Machine-learning estimates, not calculations

estimated HSE predicts that S on Sb's site next to interstitial Fe in zinc-blende GaSb [F-43m] has a binding energy E_b ((S(Sb)–Fe(i))′ formed from S(Sb)′ + Fe(i)^{×}, isolated defects minus complex) of 0.39 eV.
surrogate HSE gives the complex formed by an interstitial beryllium atom and a substitutional sodium impurity at the tin site in tetragonal SnO a binding energy E_b ((Na(Sn)–Be(i))^{•} formed from Na(Sn)′ + Be(i)^{••}, isolated defects minus complex) of 0.9 eV.
estimated HSE predicts that the complex formed by a substitutional tin impurity at the titanium site and a substitutional beryllium impurity at the titanium site in anatase TiO2 [I41/amd, #141] has a binding energy E_b ((Be(Ti)–Sn(Ti))′′ formed from Be(Ti)′′ + Sn(Ti)^{×}, isolated defects minus complex) of 0.13 eV.
ML-HSE predicts that the complex formed by an interstitial chlorine atom and a substitutional calcium impurity at the zinc site in ZnTe has a binding energy E_b (neutral pair from neutral constituents, isolated defects minus complex) of 0.31 eV.
ML-HSE predicts that the complex formed by a substitutional tin impurity at the zirconium site and a substitutional iron impurity at the zirconium site in m-ZrO2 has a binding energy E_b (Fermi level at the host's own trapped hole's level, isolated defects minus complex) of 0.02 eV.
ML-estimated HSE predicts that the complex formed by a substitutional tantalum impurity at the gallium site and a substitutional copper impurity at the gallium site in GaN has a binding energy E_b (neutral pair from neutral constituents, isolated defects minus complex) of 5.12 eV.
ML-predicted HSE predicts that the complex formed by an interstitial fluorine atom and a substitutional boron atom in Ge has a binding energy E_b (neutral pair from neutral constituents, isolated defects minus complex) of 0.96 eV.
ML-estimated HSE predicts that the complex formed by a missing oxygen atom and a substitutional aluminum impurity at the zirconium site in HfZrO4 [Pc, #7] (ordered mixed crystal) has a binding energy E_b ((Al(Zr)–v(O))^{••} formed from Al(Zr)^{×} + v(O)^{••}, isolated defects minus complex) of 0.83 eV.
surrogate HSE gives interstitial Cu next to interstitial K in alpha-quartz SiO2 [P3221] a binding energy E_b ((Cu(i)–K(i))^{×} formed from Cu(i)′ + K(i)^{•}, isolated defects minus complex) of 1.93 eV.
ML-estimated HSE gives the complex formed by a substitutional phosphorus impurity at the boron site and a substitutional lanthanum impurity at the boron site in cubic BAs [F-43m, #216] a binding energy E_b ((La(B)–P(B))^{•} formed from La(B)^{×} + P(B)^{•}, isolated defects minus complex) of 0.07 eV.
estimated HSE predicts that the complex formed by an interstitial sodium atom and an interstitial beryllium atom in ZnO has a binding energy E_b ((Be(i)–Na(i))^{•••} formed from Be(i)^{••} + Na(i)^{•}, isolated defects minus complex) of -0.84 eV.
ML-HSE predicts that the complex formed by an interstitial hydrogen atom and a substitutional antimony impurity at the aluminum site in AlN has a binding energy E_b ((Sb(Al)–H(i))′ formed from Sb(Al)^{×} + H(i)′, isolated defects minus complex) of 0.63 eV.